Surrogate-model predictions

With ML-HSE, we obtain for interstitial H next to interstitial N in 3C-SiC (F-43m) a complex binding energy (neutral defects, energy cost of separating the pair) of 3.5 eV.

Calculations on a Co–In defect pair (Co_i–In_Hf) in monoclinic hafnia (P21/c) with ML-HSE (remark: shallow levels aren't counted) yield a (2-/-) thermodynamic transition level above the valence band edge of 5.2 eV.

With ML-estimated HSE, we obtain for Si on Ca's site next to interstitial H in CaF2 (Fm-3m) a complex binding energy (neutral defects, energy cost of separating the pair) of 2.82 eV.

With ML-predicted HSE, we obtain for a Fe–Bi defect pair (Fe_i–Bi_Si) in Si (silicon) a complex binding energy (neutral defects, energy cost of separating the pair) of 0.09 eV.

With ML-estimated HSE, we obtain for a Mg–Ag defect pair (MgY–AgY) in bixbyite yttria a complex binding energy (Ag_Y[0] + Mg_Y[0] ⇌ (Ag_Y–Mg_Y)[0], energy cost of separating the pair) of 0.95 eV.

Calculations on a Sb–C defect pair (SbSi–CO) in low quartz (silicon dioxide) with ML-predicted HSE yield a complex binding energy (Fermi energy at the valence band edge, energy cost of separating the pair) of -0.22 eV.

With ML-HSE, we obtain for a Sc–In defect pair (ScZn–InZn) in ZnO (zinc(II) oxide) a complex binding energy (neutral defects, energy cost of separating the pair) of -0.45 eV.

With ML-HSE, we obtain for a H–Lu defect pair (H_i–Lu_Sn) in tetragonal stannous oxide a complex binding energy (Lu_Sn[-] + H_i[+] ⇌ (Lu_Sn–H_i)[0], energy cost of separating the pair) of 0.48 eV.

Calculations on diffusion of the Sn_Pt-V_Pt complex in Pt (platinum) with estimated r²SCAN yield a migration barrier of 1.37 eV.

With ML-predicted HSE, we obtain for a K–Sn defect pair (K_i–Sn_Si) in beta-silicon nitride a complex binding energy (Sn_Si[2-] + K_i[-] ⇌ (Sn_Si–K_i)[3-], energy cost of separating the pair) of 0.23 eV.

Calculations on diffusion of the As_O-V_O complex in corundum aluminum oxide (R-3c) (3+ charge state) with ML-predicted r²SCAN yield a migration barrier of 2.62 eV.

With ML-estimated HSE, we obtain for Sn migration by the interstitial mechanism in WS2 (P63/mmc) (bulk 2H, charge +2) a migration barrier of 1.39 eV.

With ML-HSE, we obtain for a Co–W defect pair (Co_i–W_Sc) in cubic scandia (Ia-3) a complex binding energy (neutral defects, energy cost of separating the pair) of 1.02 eV.

Calculations on N migration by the interstitial mechanism in YF3 (Pnma) (orthorhombic, charge +3) with surrogate r²SCAN yield a migration barrier of 1.01 eV.

Calculations on migration of the Cr interstitial in orthorhombic disilicon dinitride oxide (Cmc21) (neutral charge state) with surrogate r²SCAN yield a migration barrier of 0.4 eV.

With surrogate HSE, we obtain for Mg on Zr's site next to interstitial Cl in monoclinic ZrO2 (P21/c) a complex binding energy (neutral defects, energy cost of separating the pair) of 2.29 eV.

With ML-estimated HSE, we obtain for a Na–Be defect pair (NaZn–BeIn) in InGaZnO4 (IGZO) (P2/m) (an ordered alloy) a complex binding energy (Be_In[+] + Na_Zn[0] ⇌ (Be_In–Na_Zn)[+], energy cost of separating the pair) of 1.08 eV.

With surrogate HSE, we obtain for a Sc–Fe defect pair (ScGa–FeGa) in GaSb (gallium antimonide) a complex binding energy (Fe_Ga[-] + Sc_Ga[0] + h⁺ ⇌ (Fe_Ga–Sc_Ga)[0], energy cost of separating the pair) of 0.06 eV.

Calculations on a Na–C defect pair (NaB–CB) in h-boron nitride with surrogate HSE (remark: shallow levels aren't counted) yield a (0/+) thermodynamic transition level above the valence band edge of 1.02 eV.

With ML-HSE, we obtain for an O–La defect pair (O_i–La_Hf) in ordered Hf0.5Zr0.5O2 (Pc) (an ordered alloy) a complex binding energy (neutral defects, energy cost of separating the pair) of 0.81 eV.

Calculations on an O–Fe defect pair (O_i–Fe_Zn) in zinc-blende ZnS with ML-predicted HSE (remark: shallow levels aren't counted) yield a (2-/0) thermodynamic transition level above the valence band edge of 1.95 eV.

With ML-HSE, we obtain for a vacancy–La defect pair (VN–LaAl) in AlN (aluminum nitride) a complex binding energy (La_Al[0] + V_N[+] ⇌ (La_Al–V_N)[+], energy cost of separating the pair) of 1.44 eV.

With ML-predicted HSE, we obtain for migration of the Fe interstitial in anatase titania (I41/amd) (2+ charge state) a migration barrier of 0.84 eV.

Calculations on a Ga–Al defect pair (GaIn–AlIn) in InP (indium(III) phosphide) with ML-predicted HSE yield a complex binding energy (Fermi energy at the valence band edge, energy cost of separating the pair) of -0.04 eV.

With ML-HSE, we obtain for migration of the As interstitial in zircon-type hafnium orthosilicate (I41/amd) (1+ charge state) a migration barrier of 0.73 eV.

With ML-HSE, we obtain for Br on As's site next to interstitial C in zinc-blende GaAs (F-43m) a complex binding energy (Br_As[0] + C_i[0] ⇌ (Br_As–C_i)[0], energy cost of separating the pair) of 1.31 eV.

Calculations on a Li–Al defect pair (Li_i–Al_In) in bixbyite indium(III) oxide (Ia-3) with estimated HSE yield a complex binding energy (Fermi energy at mid-gap, energy cost of separating the pair) of 0.2 eV.

Calculations on a vacancy–Te defect pair (VGe–TeGe) in Ge (germanium) with ML-HSE yield a complex binding energy (Te_Ge[2+] + V_Ge[3-] ⇌ (Te_Ge–V_Ge)[-], energy cost of separating the pair) of 2.42 eV.

Calculations on migration of the Pt interstitial in MgO (magnesia) (neutral charge state) with ML-estimated HSE yield a migration barrier of 0.87 eV.

With ML-predicted HSE, we obtain for a Mg–Au defect pair (MgC–AuC) in C (carbon) (Fd-3m) (remark: shallow levels aren't counted) a (3-/2-) thermodynamic transition level above the valence band edge of 5.2 eV.

Calculations on a Be–Al defect pair (BeCd–AlCd) in CdTe (cadmium telluride) with estimated HSE yield a complex binding energy (Al_Cd[+] + Be_Cd[0] ⇌ (Al_Cd–Be_Cd)[+], energy cost of separating the pair) of 0.04 eV.

Calculations on Br migration by the interstitial mechanism in AlAs (F-43m) (zinc-blende, charge +1) with ML-predicted r²SCAN yield a migration barrier of 1.28 eV.